Estimated by a model fitted to DFT

Q: What does estimated HSE06 give for a complex of Ca replacing an Al atom and P on the N site in wurtzite AlN (remark: shallow levels aren't counted)?
A: The +2/+1 ionization level above the VBM is 0.99 eV.

Q: What does ML-predicted r2SCAN give for the Ag_Ni-V_Ni pair in orthorhombic NiSi?
A: The migration energy is 2.57 eV.

Task: estimate the estimated HSE06 result for Mn at an interstitial site adjacent to Cd occupying one Hf site in monoclinic HfO2 (space group P21/c) (remark: shallow levels aren't counted).
Answer: thermodynamic +3/+2 level above the valence band 0.98 eV

Task: estimate the surrogate HSE06 result for a Sn_Si substitution beside substitutional oxygen on the silicon sublattice in orthorhombic Si2N2O.
Answer: complex binding energy, O_Si(+2) + Sn_Si(0) → O_Si–Sn_Si(+2) 0.55 eV

Q: What does ML-r2SCAN give for vacancy-assisted C on O sites (with V_O) [+2] in Al2O3 (θ-phase)?
A: The migration enthalpy is 2.53 eV.

Q: What does estimated HSE06 give for a nearest-neighbor pair of niobium on the titanium site and potassium in place of one titanium atom in rutile (TiO2) (remark: shallow levels aren't counted)?
A: The transition level above valence band (+1/0) is 0.58 eV.

Task: estimate the estimated HSE06 result for a nearest-neighbor pair of B substituting for C and an Au_C substitution in 4H-SiC.
Answer: pair binding energy for a Fermi level at the conduction band's bottom -0.63 eV

Task: estimate the estimated HSE06 result for Au_int in the +3 charge state in fluorite CaF2.
Answer: migration barrier 2.27 eV

Q: What does estimated HSE06 give for the C_O substitutional defect immediately neighbouring one Al atom in place of a host Sn atom in rutile SnO2?
A: The neutral-state association energy is 3.44 eV.

Q: What does surrogate r2SCAN give for interstitially diffusing Cd in charge state 0 in ZrO2 (tetragonal)?
A: The rate-limiting migration barrier is 1.27 eV.

Task: estimate the surrogate r2SCAN result for N on Ti moving with a neighbouring V_Ti in hcp Ti.
Answer: long-range migration barrier 1.51 eV

Q: What does ML-estimated r2SCAN give for N on interstitial sites with charge +1 in Cu2O (space group Pn-3m) (cuprite)?
A: The hopping barrier for long-range diffusion is 1.12 eV.